Neural-network predictions

Calculations on monolayer h-BN on CoSi2(111) with ML-r2SCAN+rVV10 yield an ideal work of separation (unrelaxed) of 0.29 J/m². With ML-DFT-r2SCAN, we obtain for the (001) facet of Y$_5$Co$_2$Ag (I4/mcm, #140) a work function φ of 3.43 eV.